crystal & space group & case & method & remark & result \\
\hline
Zr$_{2}$ON$_{2}$ & #1 & nitrogen-on-oxygen antisite defect (N$_{\mathrm{O}}$), in the growth that favours it most & ML-r²SCAN with HSE06 band edges & further charges may be stable & ΔH$_{f}$ (E$_{F}$ = E$_{VBM}$ + E$_{g}$/2) 0.7 eV \\
NaCuHfSe$_{3}$ & #18 & vacancy on the hafnium sublattice (V$_{\mathrm{Hf}}$), in the growth that favours it most & ML-r²SCAN with HSE06 band edges & further charges may be stable & ΔH$_{f}$ (E$_{F}$ = E$_{VBM}$ + E$_{g}$/2) 1.2 eV \\
Li$_{2}$ZnSiSe$_{4}$ & #31 & substitutional antimony on the selenium site (Sb$_{\mathrm{Se}}$), in the growth that favours it most & ML-r²SCAN with HSE06 band edges & further charges may be stable & ΔH$_{f}$ (E$_{F}$ = E$_{VBM}$ + E$_{g}$/2) 1.7 eV \\
MgBeSi$_{2}$P$_{4}$ & #82 & substitutional oxygen on the phosphorus site (O$_{\mathrm{P}}$) & an ML model of the study of a defect (r²SCAN, against HSE06's band edges) & further charges may be stable & E$_{f}$(defect) at E$_{F}$ = (E$_{V}$ + E$_{C}$)/2 for the most favorable chemical potentials 2.4 eV \\
La$_{3}$Ga$_{5}$O$_{12}$ (lanthanum gallium garnet) & #230 & fluorine interstitial defect (F$_{\mathrm{i}}$) & an ML model of the study of a defect (r²SCAN, against HSE06's band edges) & further charges may be stable & E$_{f}$(defect) at E$_{F}$ = (E$_{V}$ + E$_{C}$)/2 for the most favorable chemical potentials 2.3 eV \\
Al4GeO8 & C2/m & interstitial H & an ML model of the study of a defect (r²SCAN, against HSE06's band edges) & further charges may be stable & E$_{f}$(defect) at E$_{F}$ = (E$_{V}$ + E$_{C}$)/2 for the most favorable chemical potentials 0.8 eV \\
InAlSb2 & R3m & Mg on In's site, in the growth that favours it most & ML-r²SCAN+rVV10 with HSE06 band edges & further charges may be stable & ΔH$_{f}$ (E$_{F}$ = E$_{VBM}$ + E$_{g}$/2) 0.1 eV \\
SrP2O6 & C2/c & Sr vacancy, in the growth that favours it most & ML-r²SCAN with HSE06 band edges & further charges may be stable & ΔH$_{f}$ (E$_{F}$ = E$_{VBM}$ + E$_{g}$/2) 0.3 eV \\
α-dimagnesium tricarbide & - & hydrogen interstitial defect (H$_{\mathrm{i}}$) & an ML model of the study of a defect (r²SCAN, against HSE06's band edges) & further charges may be stable & E$_{f}$(defect) at E$_{F}$ = (E$_{V}$ + E$_{C}$)/2 for the most favorable chemical potentials 1.6 eV \\
CuInGeSe$_{4}$ & #82 & substitutional manganese on the indium site (Mn$_{\mathrm{In}}$), in the growth that favours it most & ML-r²SCAN+rVV10 with HSE06 band edges & further charges may be stable & ΔH$_{f}$ (E$_{F}$ = E$_{VBM}$ + E$_{g}$/2) 0.2 eV \\
Ce$_{2}$Zr$_{3}$Pd$_{5}$Se$_{10}$S$_{10}$ & #1 & vacancy on the sulfur sublattice (V$_{\mathrm{S}}$), in the growth that favours it most & ML-r²SCAN+rVV10 with HSE06 band edges & further charges may be stable & ΔH$_{f}$ (E$_{F}$ = E$_{VBM}$ + E$_{g}$/2) 1.0 eV \\
Mg$_{2}$In$_{2}$Te$_{5}$ & #164 & substitutional lanthanum on the indium site (La$_{\mathrm{In}}$), in the growth that favours it most & ML-r²SCAN with HSE06 band edges & further charges may be stable & ΔH$_{f}$ (E$_{F}$ = E$_{VBM}$ + E$_{g}$/2) 1.0 eV \\
K2CdGeTeSe3 & Cm & Ba on K's site, in the growth that favours it most & ML-r²SCAN+rVV10 with HSE06 band edges & further charges may be stable & ΔH$_{f}$ (E$_{F}$ = E$_{VBM}$ + E$_{g}$/2) 0.4 eV \\
CdZnS$_{2}$ & #115 & substitutional aluminum on the zinc site (Al$_{\mathrm{Zn}}$), in the growth that favours it most & ML-r²SCAN with HSE06 band edges & further charges may be stable & ΔH$_{f}$ (E$_{F}$ = E$_{VBM}$ + E$_{g}$/2) -0.6 eV \\
ScVO$_{4}$ (scandium orthovanadate) & #141 & substitutional promethium on the scandium site (Pm$_{\mathrm{Sc}}$), in the growth that favours it most & ML-r²SCAN with HSE06 band edges & further charges may be stable & ΔH$_{f}$ (E$_{F}$ = E$_{VBM}$ + E$_{g}$/2) 0.6 eV \\
alpha-magnesium orthogermanate & - & substitutional scandium on the magnesium site (Sc$_{\mathrm{Mg}}$) & an ML model of the study of a defect (r²SCAN, against HSE06's band edges) & further charges may be stable & E$_{f}$(defect) at E$_{F}$ = (E$_{V}$ + E$_{C}$)/2 for the most favorable chemical potentials -0.3 eV \\